Machine-learning estimates for real and hypothetical materials (not first-principles results):

At the ML-r²SCAN shifted to the HSE06 gap level, NaBa₃Y(PO₄)₃F in P3̄, #147 shows an absorption coefficient at 589 nm from direct transitions of 0.0 per μm.

At the ML-r²SCAN shifted to the HSE06 gap level, FeSc₁₇Ir₆O₃₆ in P1, #1 shows an absorption coefficient at 589 nm from direct transitions of 0.1 per μm.

According to ML-r²SCAN+U shifted to the HSE06 gap, MgFe₁₁Se₁₈ in P1, #1 has an absorption coefficient at 589 nm from direct transitions of 25.2 per μm.

At the ML-r²SCAN shifted to the HSE06 gap + spin-orbit coupling level, ordered Ba₅Mg₀.₆Cd₀.₄Te₆ in Pm, #6 shows an absorption coefficient at 589 nm from direct transitions of 0.7 per μm.